Output of a DFT surrogate for possibly hypothetical materials (not simulated directly)

When monolayer HfS2 on Mo(110) is calculated with ML-r2SCAN+rVV10, the rigid work of separation is 2.1 J m⁻².
When P4₁2₁2 SiO₂ (101) covered by Pm3̄m MgPd (110) is calculated with ML-r2SCAN+rVV10 (remark: this method failed a lab check), the work of separation is 2.4 J m⁻².
When amorphous SiO2/HfO2 with an oxide layer of 75% Nd and 25% Li is calculated with ML-r2SCAN meta-GGA (remark: a learned potential made the glass; this method failed a lab check; the HfO2 is largely crystalline), the change in threshold voltage is -0.69 V.
We ran ML-r2SCAN meta-GGA on Ca12Pd6In [Im-3] and found that its formation enthalpy is -0.5 eV atom⁻¹.
We ran ML-r2SCAN meta-GGA on the (10-14) surface of Ba2NF [R3m] and found that its ionization potential (IP) is 2.0 eV.
When Br₂OSi₂ [I4/mmm] is calculated with ML-r2SCAN meta-GGA, the estimated band gap is 1.4 eV.
When an amorphous Tm₀.₈Al₀.₂O₁.₅/GaAs gate stack is calculated with ML-r2SCAN with hybrid band edges (remark: a learned potential made the glass; this method failed a lab check; 4f levels left out), the electron injection barrier is 2.0 eV.
We ran ML-r2SCAN+rVV10 with HSE06 band edges on single-layer ZrNCl on a Pb (111) electrode (remark: this method failed a lab check) and found that its n-type Schottky barrier is 0.1 eV.
We ran ML-r2SCAN+rVV10 on Sr₈PN₂ [C2/m] and found that its modulus of rigidity is 8 GPa.
We ran ML-HSE06 with spin–orbit coupling on the junction between InGaP (In content 12.5%) and InAlP (In content 50%), strained to GaP₀.₇₅Sb₀.₂₅ (001) (remark: this method failed a lab check) and found that its valence band offset of In₀.₁₂₅Ga₀.₈₇₅P with respect to In₀.₅Al₀.₅P is 0.3 eV.
We ran ML-r2SCAN+rVV10 with HSE06 band edges on a Pt-on-S antisite defect (PtS) in platinum(II) sulfide [Pnma] (in the growth regime where the defect forms most readily) (remark: further charges may be stable) and found that its formation energy with the Fermi level at midgap is 2.2 eV.
When P4̄m2 AlInAs₂ (100) [zincblende (110)] covered by Ibam SiS₂ (100), fit 2 is calculated with ML-r2SCAN+rVV10 (remark: this method failed a lab check), the work of separation is 0.2 J m⁻².
When a dilute Ni dopant in zinc [I4/mmm] is calculated with ML-r2SCAN meta-GGA, the solution energy relative to the elemental solute is -0.2 eV.
We ran ML-r2SCAN+rVV10 on the (112̄2) face of Li₄Ti₅O₁₂ [P3̄] and found that its surface energy per unit area is 1.1 J m⁻².
We ran ML-r2SCAN+rVV10 with HSE06 band edges on the P4/nmm SnO (001)/P3̄m1 Nd₂O₃ (0001) interface (remark: 4f levels left out) and found that its valence band offset of SnO with respect to Nd₂O₃ is 2.2 eV.
When the Se vacancy (VSe) in ZrP₂Se₆ [R3] (in the growth regime where the defect forms most readily) is calculated with ML-r2SCAN+rVV10 with HSE06 band edges (remark: further charges may be stable), the formation energy with the Fermi level at midgap is 0.9 eV.